Estimates, from a fitted model

Assume the ML-estimated formation energy of Mn₂CdO₃ is -1.9 eV atom⁻¹.

In Mn₂Si, ML-estimated energy of formation is -0.26 eV/atom.